Machine-learning estimates, not calculations

At the surrogate r2SCAN+rVV10 level, cubic LaNi2(110) on top of CsCl-type NdZn(110) shows an interface separation energy of 2.5 J/m².
At the surrogate r2SCAN+rVV10 level, Im-3m Ta(100) on P-3m1 La2O3(0001) (remark: this method failed a lab check: work of separation) shows an interface separation energy of 2.1 J/m².
At the surrogate r2SCAN+rVV10 level, fcc aluminum(100) on top of tetragonal calcium hydride iodide (001) (remark: this method failed a lab check: work of separation) shows an interface separation energy of 0.2 J/m².
According to surrogate r2SCAN+rVV10, hexagonal niobium diselenide (0001) on top of columbite calcium metaniobate (100) (remark: this method failed a lab check: work of separation) has an interface separation energy of 0.5 J/m².